Task: estimate the ML-r2SCAN result for the Y impurity in Cu at T = 650 K.
Answer: intergranular segregation free energy -1.4 eV